These calculated values have been blurred a little, so none is exact

Formula & Case & Theory & Remark & Binding energy (positive if they attract) (Mg_Hf(-2) + Mg_Hf(-2) → Mg_Hf–Mg_Hf(-4)) [eV] \\
\hline
polar orthorhombic HfO2 & 1NN complex of a single Mg atom replacing Hf with Mg occupying one Hf site & approximate HSE06 & Mg_Hf–Mg_Hf(-4) may not be converged & -0.3 \\